Machine-learning estimates, not calculations

A-La2O3, F on the O sublattice directly beside substitutional Nb on the La site by surrogate HSE06 → energy released by the reaction F_O(-1) + Nb_La(-1) → F_O–Nb_La(-2) 0.52 eV
β-Ga2O3, nearest-neighbor pair of a Cl interstitial and B replacing a Ga atom by ML-predicted HSE06 → binding energy of the neutral pair 0.95 eV
monoclinic HfO2, interstitial H next to interstitial Li by estimated HSE06 → binding energy (positive if they attract) (between neutral defects) 3.36 eV
alpha-quartz SiO2 [P3221], Ca on Si's site next to Y on Si's site by ML-predicted HSE06 → binding energy for all-neutral constituents 2.36 eV
zinc-blende InP, F_P-F_P pair by ML-estimated HSE06 → neutral binding energy 0.98 eV
HfZrO4 [Pc], 1NN complex of one Se atom in place of a host O atom with one H atom in an interstitial position, an ordered alloy by estimated HSE06 → binding energy with the Fermi level at the conduction band's bottom 0.51 eV
HfSiO4 [I41/amd], Fe on Si's site next to Ti on Hf's site by ML-estimated HSE06 → energy gain upon Fe_Si(-2) + Ti_Hf(-1) → Fe_Si–Ti_Hf(-3) -0.27 eV
bixbyite Y2O3, nearest-neighbor pair of a Ni interstitial and Si at an Y site by ML-predicted HSE06 → binding energy (positive if they attract) (Si_Y(+2) + Ni_i(+2) → Si_Y–Ni_i(+4)) 0.34 eV